# Output of a DFT surrogate for known or invented materials (not simulated directly)

[ML-r2SCAN+rVV10] TaB(010)/NbO(100) junction (remark: this method failed a lab check): work of separation (WoS) = 5.42 J m-2
[ML-r2SCAN+rVV10] Pm-3m ScAl3(110) on I-42d CuInSe2(110) (remark: this method failed a lab check): work of separation (WoS) = 1.67 J m-2